Surrogate-model predictions

| Compound | Symmetry | System | Functional | Result |
|---|---|---|---|---|
| InGaAs2 | - | interstitially diffusing Ru in the +2 charge state, ordered zinc-blende | estimated HSE06 | activation energy for migration 1.07 eV |
| ZrO2 | P42/nmc | vacancy-mediated Be_Zr (V_Zr partner) carrying total charge -6, tetragonal | ML-predicted r2SCAN | long-range migration barrier 2.32 eV |
| GaAs | - | O interstitial in charge state 0, zinc-blende | estimated r2SCAN | migration barrier 1.96 eV |
| SiC | - | interstitial I atoms in charge state +1, 4H | ML-estimated r2SCAN | migration enthalpy 1.91 eV |